{"formula": "Cu₈Ir(SiC₂N₂)(SiC₄N₄)₇(CN)N", "sg": "P1, triclinic", "xc": "ML-HSE", "estimated band gap [eV]": 1.59}
{"formula": "KBa₂Ga₂F₁₁", "sg": "I4/mmm, tetragonal", "xc": "ML-GW (G0W0@HSE06)", "estimated band gap [eV]": 11.25}
{"formula": "Br2S3Cl", "sg": "Pbca", "xc": "ML-HSE", "estimated band gap [eV]": 2.47}
{"formula": "B₂S₃", "sg": "P2₁/c, monoclinic", "xc": "ML-HSE", "estimated band gap [eV]": 3.33}
{"formula": "K₂Hg₃Sn₂S₈", "sg": "Aea2, orthorhombic", "xc": "ML-GW (G0W0@HSE06)", "estimated band gap [eV]": 3.07}
{"formula": "Ca₆YSe₈", "sg": "Fm3̄m, cubic", "xc": "ML-HSE", "estimated band gap [eV]": 0.00}
{"formula": "Rb₂Na₃InSe₄", "sg": "Pnnm, orthorhombic", "xc": "ML-HSE", "estimated band gap [eV]": 2.69}
{"formula": "SrMn2F8", "sg": "I-4", "xc": "ML-HSE", "estimated band gap [eV]": 3.74}